Estimates, from a fitted model

Columns: ML-estimated static dielectric constant; ML-estimated melting temperature T_m [K]
NaNiH3, 14.4, 810
Ba₂HoNbCe₀.₀₁₅₃Nd₀.₀₀₂₇O₆.₀₄, 39.7, 2700
Rb₃N, 8.3, 570
PbS₂ (lead disulfide), 63, 1000
DyTiTaSe₆, 35.7, 1500
MgZrZn₄SiSe₉, 11.0, 1400
Cs₈Hg₃Pd₂I₁₈, 7.9, 670
EuSbO₄, 13.6, 1800
MgMn2Ag4I10, 7.4, 670
BaSnN₂, 18.8, 1600
PdCl₀.₀₈F₁.₉₂ (P6₂22, hexagonal), 6.4, 1100
Ti0.95Zn0.05Br2, 6.5, 1000
HfIn₂SiS₇, 12.9, 1400
ZrSiS₄, 11.3, 1500
MgNb₂Se₆, 26.1, 1400
Nd₂CaTaO₆, 22.6, 2500